Estimated by a model fitted to DFT

When the K–Be complex (K_Si–Be_Si) in 3C-SiC is calculated with ML-HSE06, the pair binding energy (isolated defects minus complex) for Be_Si[0] + K_Si[+1] -> (Be_Si-K_Si)[+1] is 1.93 eV.

When As on O's site next to a vacancy of O in monoclinic HfO2 in P21/c is calculated with ML-predicted HSE06, the pair binding energy (isolated defects minus complex) for As_O[−1] + Va_O[+1] -> (As_O-Va_O)[0] is 1.25 eV.